Machine-learning estimates, not calculations

ML-r²SCAN+rVV10 gives the NbGa3(101)/Nb2Se(001) interface a work of separation per unit area of 1.63 J/m2.
ML-r²SCAN+rVV10 gives the SrHg(110)/lanthanum oxysulfide (0001) interface (remark: this method failed a lab check: work of separation) a work of separation per unit area of 0.69 J/m2.
ML-r²SCAN+rVV10 gives Pm-3m RuAl(111) on P63mc Ru7B3(0001) a work of separation per unit area of 4.7 J/m2.
ML-r²SCAN+rVV10 gives a lead(111) coating on Sn-terminated strontium stannate (010) (orthorhombic perovskite structure) (remark: this method failed a lab check: a work of adhesion's change between two substrates) an interface separation energy of 0.94 J/m2.
ML-r²SCAN+rVV10 gives the HgCdTe2(001) [zincblende (100)]/Ba2ZrO4(001) interface a work of separation per unit area of 0.41 J/m2.
ML-r²SCAN+rVV10 predicts that the BaAgP(10-10)/silicon carbide (110) [F-43m] interface has a work of separation per unit area of 1.32 J/m2.
ML-r²SCAN+rVV10 predicts that the hafnium(10-11)/erbium(0001) interface has a work of separation per unit area of 2.96 J/m2.
ML-r²SCAN+rVV10 predicts that Fe(110) on CeO2(110) (fluorite structure) (remark: this method failed a lab check: a work of adhesion's change between two substrates) has an interface separation energy of 1.88 J/m2.